Estimated by a model fitted to DFT

compound, space group, case, theory, result
β-Ga2O3, C2/m, interstitial Li next to interstitial N, ML-HSE06, complex binding energy with E_F at mid-gap 0 eV
α-Al2O3, -, nearest-neighbor pair of In substituting for Al and a Ge_Al substitution, ML-predicted HSE06, association energy for Ge_Al(+1) + In_Al(0) → Ge_Al–In_Al(+1) 0.06 eV
C, Fd-3m, "nearest-neighbor pair of an extra, interstitial H atom and substitutional Pd on the C sublattice", ML-predicted HSE06, energy released by the reaction Pd_C(-1) + H_i(0) → Pd_C–H_i(-1) 2.51 eV
silicon, -, B on Si's site next to interstitial Cl, surrogate HSE06, binding energy (positive if they attract) (B_Si(-1) + Cl_i(+1) → B_Si–Cl_i(0)) 0.77 eV
rutile TiO2, P42/mnm, Be on Ti's site next to Hf on Ti's site, ML-predicted HSE06, neutral-state association energy 0.15 eV
wurtzite AlN, P63mc, As on N's site next to interstitial Be, surrogate HSE06, binding energy evaluated at the conduction band's bottom 0.46 eV
fluorite CaF2, -, Ag on Ca's site next to Hf on Ca's site, ML-predicted HSE06, defect-pair binding energy for Ag_Ca(-1) + Hf_Ca(+1) → Ag_Ca–Hf_Ca(0) 0.69 eV
zinc-blende AlAs, F-43m, N atom at an interstitial site beside Ta in place of one Al atom, ML-HSE06, energy released by the reaction Ta_Al(+1) + N_i(-1) → Ta_Al–N_i(0) 1 eV
4H-SiC, -, B_Si-Pt_C pair, surrogate HSE06, binding energy with the Fermi level at mid-gap 2.06 eV
cubic GaAs, -, fluorine in place of one arsenic atom next to an As_i interstitial, ML-predicted HSE06, "complex binding energy, F_As(0) + As_i(+1) → F_As–As_i(+1) 2.19 eV"
monoclinic ZrO2, -, S on O's site next to Ti on Zr's site, surrogate HSE06, pair binding energy (S_O(0) + Ti_Zr(-1) → S_O–Ti_Zr(-1)) 0.59 eV
zinc-blende SiGe, F-43m, "Al replacing a Si atom paired with an As atom occupying a Si site, an ordered alloy", ML-HSE06, binding energy in the neutral charge state 1.4 eV
cubic Sc2O3, Ia-3, C on the O site next to an Y_Sc substitution, ML-HSE06, pair binding energy (C_O(+6) + Y_Sc(0) → C_O–Y_Sc(+6)) -0.01 eV
"Hf0.5Zr0.5O2 in hafnia's polar orthorhombic form, with Hf and Zr in alternate (001) planes", -, P occupying one Zr site and La substituting for Zr on neighbouring sites, ML-predicted HSE06, binding energy (attraction positive) for La_Zr(-1) + P_Zr(-3) → La_Zr–P_Zr(-4) 0.05 eV
2H-WSe2, P63/mmc, P on W's site next to Ti on W's site, surrogate HSE06, binding energy evaluated at the conduction band's bottom -0.72 eV
β-Si3N4, -, B on Si's site next to C on Si's site, ML-HSE06, binding energy (positive if they attract) (between neutral defects) 0.92 eV
alpha-GaN, -, substitutional Se on the N sublattice beside a Cd atom occupying a Ga site, ML-estimated HSE06, reaction energy gain for Cd_Ga(0) + Se_N(+1) → Cd_Ga–Se_N(+1) 0.24 eV
quartz-type GeO2, -, complex of a Hf atom occupying a Ge site and Sb at a Ge site, ML-HSE06, binding energy at E_F = mid-gap 0.09 eV
α-quartz SiO2, -, Hf_Si-Na_Si complex, surrogate HSE06, pair binding energy (Hf_Si(0) + Na_Si(-3) → Hf_Si–Na_Si(-3)) 0.24 eV
A-La2O3, -, C_O-Sn_La complex, estimated HSE06, association energy for C_O(-2) + Sn_La(+1) → C_O–Sn_La(-1) 1.91 eV
zinc-blende GaP, F-43m, Co_i-Cu_i pair, ML-estimated HSE06, reaction energy gain for Co_i(+1) + Cu_i(+1) → Co_i–Cu_i(+2) -0.1 eV
monoclinic HfO2, -, W substituting for Hf paired with a C_i interstitial, ML-HSE06, binding energy (positive if they attract) (between neutral defects) 1.47 eV
zinc-blende BAs, -, Ca on B's site next to Ti on B's site, ML-estimated HSE06, binding energy when E_F lies at the conduction band's bottom 0.13 eV
zinc-blende ZnS, -, arsenic on the sulfur site paired with a magnesium atom occupying a zinc site, surrogate HSE06, pair binding energy for a Fermi level at the valence band's top 0.11 eV
rutile SnO2, -, carbon on the oxygen site paired with a germanium atom occupying a tin site, surrogate HSE06, binding energy in the neutral charge state 0.92 eV
zinc-blende InP, -, nearest-neighbour configuration of the B_In substitutional defect and one Zn atom in place of a host In atom, ML-predicted HSE06, binding energy for E_F pinned at the conduction band's bottom -0.05 eV
alpha-SnO, P4/nmm, complex of a C_i interstitial and a lithium atom at an interstitial site, ML-predicted HSE06, fixed-charge binding energy (q = +1) 0.53 eV
wurtzite ZnO, -, nearest-neighbor pair of a Cr_i interstitial and an Al atom occupying a Zn site, ML-HSE06, energy released by the reaction Al_Zn(+1) + Cr_i(+1) → Al_Zn–Cr_i(+2) -0.6 eV
cubic Y2O3, Ia-3, one Cu atom in an interstitial position in the first coordination shell of one Hf atom in place of a host Y atom, estimated HSE06, binding energy (attraction positive) for Hf_Y(+1) + Cu_i(+1) → Hf_Y–Cu_i(+2) -0.01 eV
bulk 2H-MoS2, -, Br_S substitution paired with a Be interstitial, ML-estimated HSE06, neutral complex dissociation energy 0.12 eV
orthorhombic Si2N2O, -, B-on-Si substitution paired with Se substituting for N at nearest-neighbour distance, surrogate HSE06, charge-conserving binding energy for B_Si(-1) + Se_N(-1) → B_Si–Se_N(-2) -0.22 eV
"crystalline InGaZnO4, with Ga and Zn ordered in rows", -, complex of substitutional manganese on the indium sublattice and a titanium atom occupying a gallium site, ML-estimated HSE06, neutral-state association energy 0.08 eV